Task: estimate the ML-r2SCAN result for BaAl5O7F3 in P-31c, #163.
Answer: hole eff. mass 3.20 m_0

Task: estimate the ML-r²SCAN+rVV10 result for NpHF6 in C2/m, #12.
Answer: hole eff. mass 13.4 m_0

Q: What does ML-r2SCAN give for the beryllium thorium nitride Be4ThN4 in P4/nbm, #125?
A: The hole eff. mass is 1.06 m_0.

Q: What does ML-r2SCAN give for ErLa2O4Br in P4/mmm?
A: The hole eff. mass is 1.76 m_0.

Q: What does ML-r²SCAN+rVV10 give for the rubidium barium strontium arsenide Rb3Ba2SrAs3 in P21, #4?
A: The hole eff. mass is 2.06 m_0.

Q: What does ML-r²SCAN+U give for the magnesium palladium fluoride MgPdF6 in R-3, #148?
A: The hole eff. mass is 5.6 m_0.

Q: What does ML-r2SCAN give for Sc6U6In4Pb2O35 in C2/m, #12?
A: The hole eff. mass is 3.19 m_0.

Q: What does ML-r2SCAN give for the francium potassium bismuth fluoride Fr2KBiF6 in Fm-3m, #225?
A: The hole eff. mass is 3.5 m_0.